Surrogate-model predictions for known or invented materials

ML-r²SCAN with HSE06 band edges run on TaNi2Ga/AlSb(001) interface (remark: this method failed a lab check) finished: electron Schottky barrier = 0.96 eV
ML-r²SCAN with HSE06 band edges run on CoSn2/AlN(10-10) interface (remark: this method failed a lab check) finished: electron Schottky barrier = 2.82 eV
ML-r²SCAN with HSE06 band edges run on ZrSi/ZnO(10-10) interface (remark: this method failed a lab check) finished: electron Schottky barrier = -0.19 eV
ML-r²SCAN with HSE06 band edges run on Co2Si/H-terminated diamond(110) interface (remark: this method failed a lab check) finished: electron Schottky barrier = 4.91 eV
ML-r²SCAN with HSE06 band edges run on ScIr2/3C-SiC(110) interface (remark: this method failed a lab check) finished: electron Schottky barrier = 0.64 eV
ML-r²SCAN with HSE06 band edges run on TiRe/In2AsP(001) interface (remark: this method failed a lab check) finished: electron Schottky barrier = -0.09 eV
ML-r²SCAN with HSE06 band edges run on PdTe on Si(001), with segregated As (remark: this method failed a lab check) finished: electron Schottky barrier = 0.46 eV
ML-r²SCAN with HSE06 band edges run on RhPb2/c-BN(110) interface (remark: this method failed a lab check) finished: electron Schottky barrier = 2.17 eV
ML-r²SCAN with HSE06 band edges run on HfMo2/β-Ga2O3(100) interface (remark: this method failed a lab check) finished: electron Schottky barrier = 0.24 eV
ML-r²SCAN with HSE06 band edges run on V3Pd on ZnO(10-10) (remark: this method failed a lab check) finished: electron Schottky barrier = -0.15 eV
ML-r²SCAN with HSE06 band edges run on HfAl3/AlGaSb2(001) interface (remark: this method failed a lab check) finished: electron Schottky barrier = 0.41 eV
ML-r²SCAN with HSE06 band edges run on Au2Pb/β-Ga2O3(001) interface (remark: this method failed a lab check) finished: electron Schottky barrier = 1.02 eV
ML-r²SCAN with HSE06 band edges run on TaCr2/AlGaN2(10-10) interface (remark: this method failed a lab check) finished: electron Schottky barrier = 1.57 eV
ML-r²SCAN with HSE06 band edges run on Pd3Sn on AlN(10-10) (remark: this method failed a lab check) finished: electron Schottky barrier = 3.17 eV
ML-r²SCAN with HSE06 band edges run on TiSe/c-BN(001) interface (remark: this method failed a lab check) finished: electron Schottky barrier = 3.25 eV
ML-r²SCAN with HSE06 band edges run on WIr3 on ZnO(10-10) (remark: this method failed a lab check) finished: electron Schottky barrier = 0.06 eV
ML-r²SCAN with HSE06 band edges run on ErH2/Cd2SeTe(001) interface (remark: this method failed a lab check; 4f levels left out) finished: electron Schottky barrier = -0.28 eV
ML-r²SCAN with HSE06 band edges run on AuIn2/AlAs(001) interface (remark: this method failed a lab check) finished: electron Schottky barrier = 1.08 eV
ML-r²SCAN with HSE06 band edges run on SnP3/AlGaN2(10-10) interface (remark: this method failed a lab check) finished: electron Schottky barrier = 1.46 eV
ML-r²SCAN with HSE06 band edges run on VCoSi/ZnS(001) interface (remark: this method failed a lab check) finished: electron Schottky barrier = 1.32 eV
ML-r²SCAN with HSE06 band edges run on Ta2Ni on Si(110) (remark: this method failed a lab check) finished: electron Schottky barrier = 0.49 eV
ML-r²SCAN with HSE06 band edges run on ScNi on O-terminated diamond(001) (remark: this method failed a lab check) finished: electron Schottky barrier = 3.59 eV
ML-r²SCAN with HSE06 band edges run on WB/N-terminated diamond(110) interface (remark: this method failed a lab check) finished: electron Schottky barrier = 2.52 eV
ML-r²SCAN with HSE06 band edges run on YIn/InGaP2(001) interface (remark: this method failed a lab check) finished: electron Schottky barrier = 0.50 eV